Neural-network predictions for known or invented materials.

triclinic C9H8INO2S (110) [P-1, no. 2] was studied in ML-r2SCAN, where its ionisation energy equals 5.76 eV.